Task: estimate the ML-HSE06 result for SrRuOF (P4/nmm, No. 129).
Answer: estimated band gap 0.0 eV

Q: What does ML-r2SCAN with HSE06 band edges give for Au₃In/GaAs(110) (remark: this method failed a lab check)?
A: The n-type SBH is 0.9 eV.